Estimates from a network trained on simulations for materials that may not exist (not simulated directly).

Task: estimate the ML-r²SCAN result for Rb₉Y₅BeO₁₃ in P-1.
Answer: ΔH_f -2.5 eV/atom

Q: What does ML-r²SCAN give for BeB₂S₄(103) in I-4?
A: The surface energy γ is 0.7 J m⁻².

Q: What does ML-r2SCAN with HSE06 band edges give for the RhSb/Ge(100) contact (remark: this method failed a lab check)?
A: The E_c − E_F at the interface is 0.7 eV.

Q: What does an ML model of the study of adsorption in HSE06 (starting from r2SCAN+rVV10's structures) give for ordered Zr₀.₅Ti₀.₅C(01-15) in R-3m?
A: The HSE06 adsorption energy of O is -0.4 eV.